Estimated by a model fitted to DFT

compound & theory & remark & result \\
\hline
tetragonal TiAl(110)/cubic Ni(110) & ML-r²SCAN+rVV10 & - & work of interfacial separation 4.41 J/m^2 \\
rhombohedral Ba₂BiSbO₆(011̄2)/tetragonal AuI(001) & ML-r²SCAN+rVV10 & - & work of interfacial separation 0.38 J/m^2 \\
tetragonal YSi₂(001)/orthorhombic ZnAs(010) & ML-r²SCAN+rVV10 & this method failed a lab check: work of separation & work of interfacial separation 1.11 J/m^2 \\
cubic Fe₃Al(110)/tetragonal WSi₂(110) & ML-r²SCAN+rVV10 & - & work of interfacial separation 4.31 J/m^2 \\
orthorhombic Sr₃P₄(110)/orthorhombic SrHfO₃(010) & ML-r²SCAN+rVV10 & - & work of interfacial separation 1.24 J/m^2 \\
Co(0001) on CaMoO4(001) (scheelite structure) & ML-r²SCAN+rVV10 & this method failed a lab check: a work of adhesion's change between two substrates & work of separation (WoS) 1.09 J/m^2 \\
monoclinic Ni₅Ge₃(100)/cubic Cr₃Si(110) & ML-r²SCAN+rVV10 & - & work of interfacial separation 5.41 J/m^2 \\
tetragonal CuAu(001)/cubic HoS(100) & ML-r²SCAN+rVV10 & - & work of interfacial separation 2.07 J/m^2 \\
tetragonal In(101)/hexagonal V₂AlC(0001) & ML-r²SCAN+rVV10 & - & work of interfacial separation 2.93 J/m^2 \\
cubic Ta₃Al₂C(110)/monoclinic HfS₃(001) & ML-r²SCAN+rVV10 & this method failed a lab check: work of separation & work of interfacial separation 2.22 J/m^2 \\
PdSi(011)/CuZn(110) interface & ML-r²SCAN+rVV10 & this method has passed no lab check, and failed one on pairs that react & work of separation (WoS) 2.32 J/m^2 \\
CuPd(110) on MoO3(100) (molybdite structure) & ML-r²SCAN+rVV10 & this method failed a lab check: a work of adhesion's change between two substrates & work of separation (WoS) 0.9 J/m^2 \\
Fm-3m KF(100) on Fm-3m PbSe(100) & ML-r²SCAN+rVV10 & - & work of interfacial separation 0.26 J/m^2 \\
orthorhombic LaRh(010)/cubic Ge(111) & ML-r²SCAN+rVV10 & this method failed a lab check: work of separation & work of interfacial separation 2.13 J/m^2 \\
rhombohedral As(0001)/rhombohedral PdCoO₂(011̄2) & ML-r²SCAN+rVV10 & - & work of interfacial separation 0.81 J/m^2 \\
rhombohedral PdCoO₂(0001)/cubic ThSe(100) & ML-r²SCAN+rVV10 & - & work of interfacial separation 4.73 J/m^2 \\
hexagonal Li₃N(112̄0)/tetragonal TmOI(001) & ML-r²SCAN+rVV10 & - & work of interfacial separation 0.63 J/m^2 \\
orthorhombic Cu₂SnTe₃(101)/cubic Ir(111) & ML-r²SCAN+rVV10 & - & work of interfacial separation 2.34 J/m^2 \\
B-ended NbB₂(0001)/Pd(001) interface & ML-r²SCAN+rVV10 & this method has passed no lab check, and failed one on pairs that react & work of separation (WoS) 4.26 J/m^2 \\
P2/c LuTaO4(010) on P-3m1 MgBr2(0001) & ML-r²SCAN+rVV10 & - & work of interfacial separation 0.23 J/m^2 \\
P-62m TaN(11-20) on P-3m1 Mg3Sb2(01-11) & ML-r²SCAN+rVV10 & this method failed a lab check: work of separation & work of interfacial separation 1.09 J/m^2 \\
cubic Co₂MnAl(110)/monoclinic ZrTe₃(001) & ML-r²SCAN+rVV10 & - & work of interfacial separation 1.76 J/m^2 \\
F-43m AlAs(110) on I-42d ZnSnAs2(100) & ML-r²SCAN+rVV10 & - & work of interfacial separation 1.05 J/m^2 \\
hexagonal Co(101̄0)/cubic ZnSe(110) & ML-r²SCAN+rVV10 & this method failed a lab check: work of separation & work of interfacial separation 1.47 J/m^2 \\
rhombohedral Sb(011̄5)/cubic HoHg(100) & ML-r²SCAN+rVV10 & - & work of interfacial separation 2.18 J/m^2 \\
P42/mnm RuO2(101) on Pm-3m ThRh3(110) & ML-r²SCAN+rVV10 & - & work of interfacial separation 3.28 J/m^2 \\
orthorhombic Ti₆Ge₅(010)/cubic HfW₂(110) & ML-r²SCAN+rVV10 & - & work of interfacial separation 4.97 J/m^2 \\
cubic K(100)/rhombohedral Bi(0001) & ML-r²SCAN+rVV10 & - & work of interfacial separation 0.58 J/m^2 \\
cubic Ac(100)/cubic NbC(100) & ML-r²SCAN+rVV10 & - & work of interfacial separation 1.95 J/m^2 \\
orthorhombic W₂C(010)/cubic Au(110) & ML-r²SCAN+rVV10 & - & work of interfacial separation 3.19 J/m^2 \\
monoclinic Ni₃Sn₄(201̄)/trigonal BaMg₂Sb₂(0001) & ML-r²SCAN+rVV10 & this method failed a lab check: work of separation & work of interfacial separation 1.25 J/m^2 \\
Sr-ended SrHfO₃(010)/AgMg(110) interface & ML-r²SCAN+rVV10 & this method failed a lab check: a work of adhesion's change between two substrates & work of separation (WoS) 0.9 J/m^2 \\